{"formula": "BeGa3Fe3Rh9", "sg": "P3", "case": "interchange of one Ga atom and one Rh atom, charge: 0", "xc": "ML-DFT-r2SCAN", "energy to exchange two nearby atoms [eV]": 0.8}
{"formula": "Sc3PC", "sg": "Cmcm", "xc": "ML-DFT-PBEsol", "resistivity at 300 K [μΩ cm]": 44}
{"formula": "Ca5Ag3/Si(100) interface, with As segregation", "xc": "ML-DFT-r2SCAN", "interface energy [J/m²]": -0.5}
{"formula": "CuZn(SeO4)2", "sg": "P2_1/c", "xc": "ML-DFT-r2SCAN", "formation energy [eV/atom]": -0.9}